# Output of a DFT surrogate

ML-HSE run on FeNbO3 (P21/m) finished: electronic polarizability αe = 8.9 Å³ per formula unit
ML-HSE run on RbBaCl3 (P6_3/mmc) finished: electronic polarizability αe = 13.5 Å³ per formula unit
ML-r²SCAN run on InGePdO4F2 (Cc) finished: electronic polarizability αe = 14.4 Å³ per formula unit
ML-r²SCAN+U and HSE06 run on Zr4Si3GeO12 (R-3) finished: electronic polarizability αe = 33.1 Å³ per formula unit
ML-HSE run on CdI2 (C2/m) finished: electronic polarizability αe = 14.4 Å³ per formula unit
ML-r²SCAN run on LiCaInN2 (P2_1/c) finished: electronic polarizability αe = 10.2 Å³ per formula unit
ML-HSE run on Ba9Sr3B4As12 (P4/mmm) finished: electronic polarizability αe = 85 Å³ per formula unit
ML-HSE run on Mn3Nb2O2(VO4)4 (P-1) finished: electronic polarizability αe = 44.9 Å³ per formula unit
ML-r²SCAN and r²SCAN+rVV10 run on Ca3AlP3 (P4_2/mbc) finished: electronic polarizability αe = 26.2 Å³ per formula unit
ML-r²SCAN and HSE06 run on Ba3Al12Se20 (Pmn2_1) finished: electronic polarizability αe = 85 Å³ per formula unit
ML-r²SCAN and r²SCAN+rVV10 run on Na2MgSnTe4 (Pbcn) finished: electronic polarizability αe = 40.4 Å³ per formula unit
ML-HSE run on Ni2(PO4)F (C2/c) finished: electronic polarizability αe = 8.4 Å³ per formula unit
ML-r²SCAN run on calcium metaantimonate (CaSb2O6) (P-31m) finished: electronic polarizability αe = 12.6 Å³ per formula unit
ML-r²SCAN run on Ra2Ta6O15(SeO3)2 (C2/m) finished: electronic polarizability αe = 57.7 Å³ per formula unit
ML-r²SCAN run on Ge4OF6 (P2_12_12_1) finished: electronic polarizability αe = 17.0 Å³ per formula unit
ML-r²SCAN run on AcZrO2N (Pc) finished: electronic polarizability αe = 11.3 Å³ per formula unit